ML-r2SCAN gives Dy1 Ga1 Mg1 [P6_3/mmc] an interband imaginary permittivity ε″ at 2 eV of 20.2.